Neural-network predictions for possibly hypothetical materials (not calculations).

We ran ML-hybrid DFT (HSE06) on B incorporated on the Ge sublattice in germanium monoselenide (Pnma) (remark: further charges may be stable) and found that its trap level Et − Ev (0/-) is 0.65 eV. When FeCo2AlO6 (P1) is calculated with ML-r2SCAN+U, the bulk modulus B is 230 GPa. When a neutral missing O atom in NiAlO₅As (P-1) (O-rich chemical potentials) is calculated with ML-r2SCAN+U, the formation energy is 2.71 eV. When Ba0.5Ca0.5Sn0.5Ti0.5O3/Ba0.5Pb0.5TiO3 on SrTiO3(001) is calculated with an ML model of a dielectric-dependent hybrid+SOC (remark: this method failed a lab check), the Ec(Ba₀.₅Pb₀.₅TiO₃) - Ec(Ba₀.₅Ca₀.₅Sn₀.₅Ti₀.₅O₃) is -1.30 eV.